Surrogate-model predictions

theta-Al2O3 (space group C2/m), S on O's site next to interstitial H; surrogate HSE06 hybrid DFT; association energy for (S(O)-H(i))^-1 from S(O)^0 + H(i)^-1 (energy released on pairing) 0.13 eV
cubic diamond (C), F-H pair (F(i)–H(i)); surrogate HSE06 hybrid DFT; association energy for (F(i)-H(i))^-1 from F(i)^-1 + H(i)^0 (energy released on pairing) 0.51 eV
4H-SiC, N-Li pair (N(Si)–Li(i)); ML-estimated HSE06 hybrid DFT; association energy for (N(Si)-Li(i))^+1 from N(Si)^0 + Li(i)^+1 (energy released on pairing) 1.08 eV
beta-Ga2O3 (space group C2/m), Cl on O's site next to interstitial Na; surrogate HSE06 hybrid DFT; association energy for Fermi level at the conduction band minimum (energy released on pairing) -0.34 eV
hexagonal GaN, P-vacancy pair (PGa–VGa); ML-HSE06 hybrid DFT; association energy for Fermi level at the conduction band minimum (energy released on pairing) 2.69 eV
diamond cubic Si, Cu-O pair (Cu(i)–O(i)); ML-predicted HSE06 hybrid DFT; association energy for (Cu(i)-O(i))^+1 from Cu(i)^+1 + O(i)^0 (energy released on pairing) 0.28 eV
molybdenite (MoS2) (space group P6_3/mmc), F-Sb pair (FS–SbMo); ML-estimated HSE06 hybrid DFT; association energy for (F(S)-Sb(Mo))^0 from F(S)^+1 + Sb(Mo)^-1 (energy released on pairing) 0.89 eV
monoclinic HfO2 (space group P2_1/c), Ag-Nb pair (AgHf–NbHf); ML-HSE06 hybrid DFT; association energy for neutral defects (energy released on pairing) 3.29 eV
rutile TiO2 (space group P42/mnm), Ge on Ti's site next to interstitial Li; surrogate HSE06 hybrid DFT; association energy for (Ge(Ti)-Li(i))^+1 from Ge(Ti)^0 + Li(i)^+1 (energy released on pairing) 0.03 eV
zinc-blende Si0.5Ge0.5 (space group F-43m), As-C pair (AsGe–CSi), alloy with ordered site occupancy; surrogate HSE06 hybrid DFT; association energy for Fermi level at the conduction band minimum (energy released on pairing) 0.19 eV
monoclinic ZrO2 (space group P2_1/c), In-H pair (In(Zr)–H(i)); ML-estimated HSE06 hybrid DFT; association energy for neutral defects (energy released on pairing) 4.88 eV
β-Si3N4, Ba-Si pair (Ba(Si)–Si(i)); estimated HSE06 hybrid DFT; association energy for (Ba(Si)-Si(i))^+2 from Ba(Si)^0 + Si(i)^+2 (energy released on pairing) 2.41 eV